Neural-network predictions for known or invented materials

film of TaP(101) on CaZn2P2(10-11)
functional: ML-r2SCAN+rVV10 with HSE06 band edges
remark: this method failed a lab check
n-type SBH: 0.8 eV

amorphous Si29.7Y5Ti3.4O38.4N23.5
functional: ML-r2SCAN
remark: a learned potential made the glass
estimated energy gap including band tails: 2.2 eV

Ti4S3(211) slab (space group I-43d)
functional: ML-r2SCAN
specific surface energy: 1.3 J/m²

LiAgAl2Te4(100) slab (space group I-4)
functional: ML-r2SCAN+rVV10
specific surface energy: 0.6 J/m²

K2Rb2RhO4 (space group I4/m)
functional: ML-r2SCAN
E_f: -1.3 eV/atom

Al2O3 covered by Au3Mo
functional: ML-r2SCAN
remark: a learned potential made the glass
unrelaxed interfacial separation energy per unit area: 0.7 J/m²

ZrO2 covered by Ta3Au
functional: ML-r2SCAN
remark: a learned potential made the glass; this method failed a lab check
EWF: 4.0 eV

CaZrO3(001)/ScAs(100) interface
functional: ML-r2SCAN+rVV10
remark: this method failed a lab check
work of separation: 1.5 J/m²